Estimates for ideal, clean interfaces

Crystal & Functional & Remark & W$_{sep}$ [J m⁻²] \\
\hline
Pm-3m TiRu(100) on Fm-3m CoSi2(110) & ML-estimated r2SCAN+rVV10 & - & 4.53 \\
rubidium telluride (110) on a NaHoS$_2$ (10$\bar{1}$4) substrate & ML-estimated r2SCAN+rVV10 & - & 0.32 \\
PdCoO$_2$ (01$\bar{1}$2) on a scandium(III) telluride (001) substrate & ML-estimated r2SCAN+rVV10 & this method failed a lab check: work of separation & 1.69 \\
I4/mcm Nb5Si3(101) on Cmcm Ta3N5(001) & ML-estimated r2SCAN+rVV10 & this method failed a lab check: work of separation & 3.35 \\
Pd$_2$B (101) on a Pt$_2$Ge (11$\bar{2}$1) substrate & ML-estimated r2SCAN+rVV10 & - & 2.87 \\
ditungsten carbide (010) on a Cu$_3$Al (100) substrate & ML-estimated r2SCAN+rVV10 & - & 4.02 \\
tantalum arsenide (103) on a hexagonal lanthanum (0001) substrate & ML-estimated r2SCAN+rVV10 & - & 2.59 \\
Pt$_3$Sn (111) on vanadium carbide (110) (rock salt structure) & ML-estimated r2SCAN+rVV10 & this method has passed no lab check, and failed one on pairs that react & 3.69 \\
YGe$_3$ (021) on a rhodium monotelluride (10$\bar{1}$0) substrate & ML-estimated r2SCAN+rVV10 & - & 1.65 \\
C2/m CoGe(001) on Pm-3m KZnF3(100) & ML-estimated r2SCAN+rVV10 & this method failed a lab check: work of separation & 1.23 \\
titanium aluminide (101) on molybdenum disilicide (110) (molybdenum disilicide structure) & ML-estimated r2SCAN+rVV10 & this method has passed no lab check, and failed one on pairs that react & 3.54 \\
palladium (100) on a rubidium manganese fluoride (100) substrate & ML-estimated r2SCAN+rVV10 & this method failed a lab check: work of separation & 0.9 \\
Pca21 ZrO2(100) on Pnma TcP3(100) & ML-estimated r2SCAN+rVV10 & - & 1.13 \\
Pm-3m LaB6(111) on Fm-3m Au(100) & ML-estimated r2SCAN+rVV10 & - & 1.88 \\
ThRh$_3$ (100) on a tin (110) substrate & ML-estimated r2SCAN+rVV10 & - & 3.91 \\
Li$_2$AgSb (110) on a ruthenium ditelluride (110) substrate & ML-estimated r2SCAN+rVV10 & - & 1.2 \\